crystal; space group; functional; heat of formation [eV/atom]
Ba3Zn3Ge2; Cmcm, No. 63; ML-DFT-r2SCAN; -0.45
magnesium fluorosilicate; P-31c, No. 163; ML-DFT-r2SCAN; -3.61